Rough figures, taken from calculations and perturbed at random.

For the Hf₅Ga₃/SiGe(001) interface (remark: this method failed its lab check), approximate r²SCAN with HSE06 band edges gives the electron barrier as 0.76 eV.
For the electron barrier for GaSb covered by Mg₀.₅Nd₀.₅O₀.₉₁N₀.₂₃ (remark: a learned potential made the glass; this method failed its lab check; 4f levels left out), the approximate r²SCAN with hybrid band edges value is about 1.08 eV.
With the approximate r²SCAN+rVV10 with HSE06 band edges functional, the electron barrier for the rutile-structured SnO₂(110)/Co(0001) interface works out to about -0.43 eV.
The value we adopt for the approximate r²SCAN with hybrid band edges electron barrier of Si covered by Hf₀.₄Ti₀.₆O₂ (remark: a learned potential made the glass; this method failed its lab check) is about 0.2 eV.
For the C₄₉-TiSi₂/ZnSe(001) interface (remark: this method failed a lab check: a barrier's change between two contacts on one III–V crystal; this method failed a lab check: a barrier's change between two nitrides or other such compounds on Si or Ge), the electron barrier at the approximate r²SCAN with HSE06 band edges level of theory is 0.5 eV.
Going by approximate r²SCAN with HSE06 band edges, the electron barrier for the ScRh/6H-SiC(0001) interface (remark: this method failed its lab check) should be 1.55 eV.
The approximate r²SCAN with HSE06 band edges functional places the electron barrier for HfH2 on Si(001) (remark: this method failed its lab check) at 0.17 eV.
Turning to P6₃/mmc V₂AlC(0001) on P4̄m2 InGaAs₂(100) [zincblende (110)] (remark: this method failed a lab check: a barrier's change between two metals on one substrate), the approximate r²SCAN+rVV10 with HSE06 band edges electron barrier amounts to 0.3 eV.
If you need the electron barrier for Im3̄m W(110) on Fm3̄m HgF₂(110) (remark: this method failed a lab check: a barrier's change between two metals on one substrate), approximate r²SCAN+rVV10 with HSE06 band edges gives about 0.2 eV.
In this work, the electron barrier for the TiSi₂/Si(111) interface, with interfacial Zn (remark: this method failed its lab check) at the approximate r²SCAN with HSE06 band edges level is about 0.69 eV.
According to approximate r²SCAN+rVV10 with HSE06 band edges, the electron barrier for the monoclinic tungsten trioxide-structured WO₃(1̄01)/Mo(110) interface equals about -0.48 eV.
With exchange and correlation described by approximate r²SCAN with HSE06 band edges, the electron barrier for the Tm/InAlAs₂(110) interface (remark: this method failed a lab check: a barrier's change between two contacts on one III–V crystal; this method failed a lab check: a barrier's change between two nitrides or other such compounds on Si or Ge; 4f levels left out) is about 0.5 eV.
Evaluating the electron barrier for Fm3̄m Pd(111) on C2/m HgCdO₂(100) (remark: this method failed a lab check: a barrier's change between two metals on one substrate) with approximate r²SCAN+rVV10 with HSE06 band edges gives about 0.00 eV.
For the electron barrier for P6₃/mmc Sm(0001) on F4̄3m GaSb(110) (remark: this method failed a lab check: a barrier's change between two metals on one substrate; 4f levels left out), the approximate r²SCAN+rVV10 with HSE06 band edges value is 0.56 eV.
For the rutile-structured SnO₂(110)/Pt₃Sn(111) interface, the electron barrier at the approximate r²SCAN+rVV10 with HSE06 band edges level of theory is -0.24 eV.
The electron barrier obtained with approximate r²SCAN with HSE06 band edges for the SrSi/SiGe(001) interface is 0.08 eV.
Property: electron barrier; system: the CuAl/diamond(111) interface (remark: this method failed its lab check); approximate r²SCAN with HSE06 band edges value: about 4.3 eV.
Evaluating the electron barrier for the Ta₂B/InGaAs₂(001) interface (remark: this method failed its lab check) with approximate r²SCAN with HSE06 band edges gives -0.15 eV.
